# Output of a DFT surrogate

We ran ML-r2SCAN on Ta2NbSi6 (P6/mmm) and found that its plasma frequency is 4.43 eV.
When Ag4Pd4Al (I4/mmm) is calculated with ML-r2SCAN, the plasma frequency is 6.14 eV.
When Sr8Al4InGaSb2 (P2/m) is calculated with ML-r2SCAN, the plasma frequency is 2.03 eV.
We ran ML-r2SCAN on CaPt2B2C (I4/mmm) and found that its plasma frequency is 3.71 eV.
When Cr2Ti3Ge4 (P21/c) is calculated with ML-r2SCAN, the plasma frequency is 1.83 eV.
When LaMg3In (P21/m) is calculated with ML-r2SCAN, the plasma frequency is 2.79 eV.
We ran ML-r2SCAN on V3Ru4 (P-4m2) and found that its plasma frequency is 3.33 eV.
When PdV (P-1) is calculated with ML-r2SCAN, the plasma frequency is 2.56 eV.
When V2CoB2 (P4/mbm) is calculated with ML-r2SCAN, the plasma frequency is 3.16 eV.
When La8RuRh2Pd (P2/m) is calculated with ML-r2SCAN, the plasma frequency is 2.43 eV.
When ScMoB4 (Pmma) is calculated with ML-r2SCAN, the plasma frequency is 3.34 eV.
We ran ML-r2SCAN on FeIn3 (P42/mnm) and found that its plasma frequency is 1.39 eV.